{"formula": "Ag₂InAlTe₄", "sg": "I-4, no. 82", "case": "pair of Al_In and In_Al antisite defects, charge: 0", "xc": "ML-r2SCAN+rVV10", "energy required to interchange two atoms on nearby lattice sites [eV]": 0.05}
{"formula": "Gd6SO12", "sg": "R-3", "case": "Gd and S on each other's sites, charge: 0", "xc": "ML-DFT (r2SCAN)", "energy required to interchange two atoms on nearby lattice sites [eV]": 2.65}
{"formula": "Ca₅Si₂IF", "sg": "I4/mcm, no. 140", "case": "pair of Ca_Si and Si_Ca antisite defects, charge: 0", "xc": "ML-DFT (r2SCAN)", "energy required to interchange two atoms on nearby lattice sites [eV]": 5.33}
{"formula": "GeAs₃", "sg": "R-3m, no. 166", "case": "pair of Ge_As and As_Ge antisite defects, charge: 0", "xc": "ML-r2SCAN+rVV10", "energy required to interchange two atoms on nearby lattice sites [eV]": 0.57}
{"formula": "C18H33N3O5", "sg": "P1", "case": "H and C on each other's sites, charge: 0", "xc": "ML-DFT (r2SCAN)", "energy required to interchange two atoms on nearby lattice sites [eV]": 0.21}
{"formula": "Zn₂P₄O₁₂·8H₂O", "sg": "P-1, no. 2", "case": "pair of P_Zn and Zn_P antisite defects, charge: 0", "xc": "ML-DFT (r2SCAN)", "energy required to interchange two atoms on nearby lattice sites [eV]": 4.14}
{"formula": "Zr₃Tm₃N", "sg": "Fd-3m, no. 227", "case": "pair of Tm_Zr and Zr_Tm antisite defects, charge: 0", "xc": "ML-DFT (r2SCAN)", "energy required to interchange two atoms on nearby lattice sites [eV]": 0.56}
{"formula": "TiSbMoAsO10", "sg": "R3", "case": "Sb and Mo on each other's sites, charge: 0", "xc": "ML-DFT (r2SCAN)", "energy required to interchange two atoms on nearby lattice sites [eV]": 1.56}
{"formula": "Ba2InAs2F", "sg": "I-42d", "case": "Ba and As on each other's sites, charge: 0", "xc": "ML-DFT (r2SCAN)", "energy required to interchange two atoms on nearby lattice sites [eV]": 4.76}
{"formula": "La₄SeS₂", "sg": "R-3m, no. 166", "case": "pair of Se_La and La_Se antisite defects, charge: 0", "xc": "ML-r2SCAN+rVV10", "energy required to interchange two atoms on nearby lattice sites [eV]": 5.86}
{"formula": "ordered Sr₁.₅Ca₁.₅Zn₂", "sg": "Amm2, no. 38", "case": "pair of Ca_Zn and Zn_Ca antisite defects, charge: 0", "xc": "ML-DFT (r2SCAN)", "energy required to interchange two atoms on nearby lattice sites [eV]": 0.92}
{"formula": "HoTaCu", "sg": "P4/nmm", "case": "Ho and Ta on each other's sites, charge: 0", "xc": "ML-DFT (r2SCAN)", "energy required to interchange two atoms on nearby lattice sites [eV]": 1.54}
{"formula": "Fe₃Ge", "sg": "Pm-3m, no. 221", "case": "pair of Fe_Ge and Ge_Fe antisite defects, charge: 0", "xc": "ML-DFT (r2SCAN)", "energy required to interchange two atoms on nearby lattice sites [eV]": 1.84}
{"formula": "FeMg₂", "sg": "P6₂22, no. 180", "case": "pair of Fe_Mg and Mg_Fe antisite defects, charge: 0", "xc": "ML-DFT (r2SCAN)", "energy required to interchange two atoms on nearby lattice sites [eV]": 0.78}
{"formula": "Fe8Se9", "sg": "R-3m", "case": "Fe and Se on each other's sites, charge: 0", "xc": "ML-r2SCAN+rVV10", "energy required to interchange two atoms on nearby lattice sites [eV]": 3.62}
{"formula": "Ba₂₁Al₄₀", "sg": "P31m, no. 157", "case": "pair of Al_Ba and Ba_Al antisite defects, charge: 0", "xc": "ML-DFT (r2SCAN)", "energy required to interchange two atoms on nearby lattice sites [eV]": 1.61}
{"formula": "Y₂Fe₁₇", "sg": "P6₃/mmc, no. 194", "case": "pair of Fe_Y and Y_Fe antisite defects, charge: 0", "xc": "ML-DFT (r2SCAN)", "energy required to interchange two atoms on nearby lattice sites [eV]": 2.71}
{"formula": "YVO4", "sg": "C2/c", "case": "V and Y on each other's sites, charge: 0", "xc": "ML-DFT (r2SCAN)", "energy required to interchange two atoms on nearby lattice sites [eV]": 4.34}
{"formula": "yttrium cyanamide", "sg": "R-3c, no. 167", "case": "pair of C_N and N_C antisite defects, charge: 0", "xc": "ML-DFT (r2SCAN)", "energy required to interchange two atoms on nearby lattice sites [eV]": 2.89}
{"formula": "Sc₄MgGe₃", "sg": "P6₃/mmc, no. 194", "case": "pair of Mg_Sc and Sc_Mg antisite defects, charge: 0", "xc": "ML-DFT (r2SCAN)", "energy required to interchange two atoms on nearby lattice sites [eV]": 0.73}
{"formula": "TaIn₂B₂", "sg": "P4/mbm, no. 127", "case": "pair of In_Ta and Ta_In antisite defects, charge: 0", "xc": "ML-DFT (r2SCAN)", "energy required to interchange two atoms on nearby lattice sites [eV]": 2.71}
{"formula": "Li2ZnBr4", "sg": "Pnma", "case": "Li and Zn on each other's sites, charge: 0", "xc": "ML-DFT (r2SCAN)", "energy required to interchange two atoms on nearby lattice sites [eV]": 0.67}
{"formula": "UHf3N4", "sg": "R-3m", "case": "U and N on each other's sites, charge: 0", "xc": "ML-DFT (r2SCAN)", "energy required to interchange two atoms on nearby lattice sites [eV]": 9.63}
{"formula": "ZrHf₅Sn₃", "sg": "P2₁/m, no. 11", "case": "pair of Hf_Zr and Zr_Hf antisite defects, charge: 0", "xc": "ML-DFT (r2SCAN)", "energy required to interchange two atoms on nearby lattice sites [eV]": 0.16}
{"formula": "GaZn₂InTe₄", "sg": "I-42m, no. 121", "case": "pair of In_Zn and Zn_In antisite defects, charge: 0", "xc": "ML-r2SCAN+rVV10", "energy required to interchange two atoms on nearby lattice sites [eV]": 0.14}
{"formula": "MgHg₂CdS₄", "sg": "I-42m, no. 121", "case": "pair of Hg_Mg and Mg_Hg antisite defects, charge: 0", "xc": "ML-r2SCAN+rVV10", "energy required to interchange two atoms on nearby lattice sites [eV]": -0.01}
{"formula": "BeSiAs₂", "sg": "I-42d, no. 122", "case": "pair of Be_Si and Si_Be antisite defects, charge: 0", "xc": "ML-DFT (r2SCAN)", "energy required to interchange two atoms on nearby lattice sites [eV]": 0.96}
{"formula": "C₈H₄BrNO₃", "sg": "Pna2₁, no. 33", "case": "pair of Br_H and H_Br antisite defects, charge: 0", "xc": "ML-DFT (r2SCAN)", "energy required to interchange two atoms on nearby lattice sites [eV]": 2.48}
{"formula": "Na₄Cu₂SbP", "sg": "Pnma, no. 62", "case": "pair of Cu_Na and Na_Cu antisite defects, charge: 0", "xc": "ML-DFT (r2SCAN)", "energy required to interchange two atoms on nearby lattice sites [eV]": 1.49}
{"formula": "Lu₃In₅O₁₂", "sg": "Ia-3d, no. 230", "case": "pair of In_Lu and Lu_In antisite defects, charge: 0", "xc": "ML-DFT (r2SCAN)", "energy required to interchange two atoms on nearby lattice sites [eV]": 1.16}
{"formula": "AuSb", "sg": "P6₃/mmc, no. 194", "case": "pair of Au_Sb and Sb_Au antisite defects, charge: 0", "xc": "ML-DFT (r2SCAN)", "energy required to interchange two atoms on nearby lattice sites [eV]": 1.31}
{"formula": "KGa11O17", "sg": "P63/mmc", "case": "Ga and K on each other's sites, charge: 0", "xc": "ML-DFT (r2SCAN)", "energy required to interchange two atoms on nearby lattice sites [eV]": 5.28}